F-43m ZnS(111)A on I41/amd TbPO4(100); ML-r2SCAN+rVV10 (remark: this method failed a lab check); work per unit area to separate the interface into two free surfaces 0.76 J/m^2
(010) LaInSe₂ surface (No. 38), from the bulk band edges; ML-HSE06; ionization energy 4.44 eV
melt-quenched amorphous BHfOx (B:Hf = 85:15); ML-r²SCAN (remark: a learned potential made the glass); static dielectric constant 5.20
Sr₂PtGe₃ (No. 25); ML-r²SCAN; G 35.0 GPa